Approximate values from a learned model for materials that may not exist (not simulated directly):

Task: estimate the ML-HSE06 result for Nb3V8Sb (space group P3121).
Answer: estimated band gap 0.00 eV

Q: What does ML-HSE06 give for Ac16Fe15SbO48 (space group R-3)?
A: The estimated band gap is 1.43 eV.

Q: What does ML-HSE06 give for In2YbNbO4 (space group Imm2)?
A: The estimated band gap is 0.00 eV.

Q: What does ML-GW (G0W0 from r2SCAN) give for Bi3PS3 (space group P21/m)?
A: The estimated band gap is 0.76 eV.

Q: What does ML-HSE06 with spin-orbit coupling give for Zn2HgSiTe3S (space group Cm)?
A: The estimated band gap is 1.09 eV.

Task: estimate the ML-HSE06 result for Cd2TiTe4 (space group I-4).
Answer: estimated band gap 1.46 eV

Q: What does ML-HSE06 give for Cs2K2B10O17 (space group C2/c)?
A: The estimated band gap is 6.66 eV.

Q: What does ML-HSE06 give for La3NiAl3TiO12 (space group Ia-3)?
A: The estimated band gap is 3.96 eV.